Co7Sc7La3N17 (Cm), rhodium on the cobalt site / ML-DFT-HSE06 (remark: further charges may be stable) / ε(0/1−) − Ev: 0.92 eV
chalcopyrite MgGeAs2, arsenic-on-germanium antisite / ML-DFT-HSE06 (remark: further charges may be stable) / ε(0/1−) − Ev: 1.39 eV
InNaK2As2 (Cmce), nitrogen on the arsenic site / ML-DFT-HSE06 (remark: further charges may be stable) / ε(0/1−) − Ev: 1.38 eV
WTe3O12 (P-1), vanadium on the tungsten site / ML-r2SCAN with HSE06 band edges (remark: further charges may be stable) / ε(0/1−) − Ev: 1.50 eV
β-Mo2NdRbO8, interstitial hydrogen atom / ML-r2SCAN with HSE06 band edges (remark: further charges may be stable; 4f levels left out) / ε(0/1−) − Ev: 4.73 eV
TiMgO3 (R3c), gallium on the titanium site / ML-r2SCAN with HSE06 band edges (remark: further charges may be stable) / ε(0/1−) − Ev: 1.15 eV
GaSe (P-6m2), nitrogen on the selenium site / ML-r2SCAN+rVV10 with HSE06 band edges (remark: further charges may be stable) / ε(0/1−) − Ev: 0.21 eV
ordered InAs0.25P0.75 (P-43m), carbon on the phosphorus site / ML-r2SCAN+rVV10 with HSE06 band edges (remark: further charges may be stable) / ε(0/1−) − Ev: 0.03 eV
RbTmO2 (R-3m), N on O's site / ML-DFT-HSE06 (remark: further charges may be stable; 4f levels left out) / ε(0/1−) − Ev: 2.43 eV
SrAu2O4 (I41/a), La on Sr's site / ML-r2SCAN with HSE06 band edges (remark: further charges may be stable) / ε(0/1−) − Ev: 2.95 eV
Sc2TeS2 (Fddd), magnesium on the scandium site / ML-DFT-HSE06 (remark: further charges may be stable) / ε(0/1−) − Ev: 0.01 eV
SrCa2As4 (Fdd2), carbon on the arsenic site / ML-DD-RSH-CAM (remark: further charges may be stable) / ε(0/1−) − Ev: 1.01 eV